monoclinic MgCdSeO (space group P2<sub>1</sub>) by ML-r²SCAN+rVV10 → vib. free energy (1000 K) -345 meV/atom
monoclinic NaOsO<sub>2</sub>F<sub>2</sub> (space group P2<sub>1</sub>/c) by ML-r2SCAN meta-GGA → vib. free energy (1000 K) -252 meV/atom
orthorhombic lithium dihydrogen phosphate (space group Pna2<sub>1</sub>) by ML-r2SCAN meta-GGA → vib. free energy (1000 K) -52 meV/atom
orthorhombic Ga<sub>3</sub>AsH<sub>2</sub> (space group Pnnm) by ML-r2SCAN meta-GGA → vib. free energy (1000 K) -262 meV/atom
cubic Sc<sub>12</sub>AuO<sub>20</sub> (space group I23) by ML-r2SCAN meta-GGA → vib. free energy (1000 K) -201 meV/atom
Cu2Ga2AsSe3 (space group P21) by ML-r2SCAN meta-GGA → vib. free energy (1000 K) -422 meV/atom
BaSrYScS5 (space group C222) by ML-r2SCAN meta-GGA → vib. free energy (1000 K) -385 meV/atom
trigonal yttrium oxysulfide (space group P-3m1) by ML-r2SCAN meta-GGA → vib. free energy (1000 K) -256 meV/atom
cubic Li<sub>3</sub>TaS<sub>4</sub> (space group P-43m) by ML-r2SCAN meta-GGA → vib. free energy (1000 K) -334 meV/atom
rhombohedral LaHfN<sub>2</sub> (space group R-3m) by ML-r2SCAN meta-GGA → vib. free energy (1000 K) -282 meV/atom
Sr4NbInSi3O14 (space group P1) by ML-r2SCAN meta-GGA → vib. free energy (1000 K) -214 meV/atom
tetragonal TiGa<sub>3</sub> (space group I4/mmm) by ML-r2SCAN meta-GGA → vib. free energy (1000 K) -375 meV/atom
NiHfF6 (space group R-3) by ML-r²SCAN+U → vib. free energy (1000 K) -292 meV/atom
rhombohedral Cu<sub>2</sub>Cr<sub>3</sub>AsSe<sub>8</sub> (space group R-3m) by ML-r2SCAN meta-GGA → vib. free energy (1000 K) -392 meV/atom
monoclinic yttrium tantalate (space group C2/c) by ML-r2SCAN meta-GGA → vib. free energy (1000 K) -212 meV/atom
cubic Hf<sub>8</sub>ON<sub>7</sub> (space group Fm-3m) by ML-r²SCAN+rVV10 → vib. free energy (1000 K) -260 meV/atom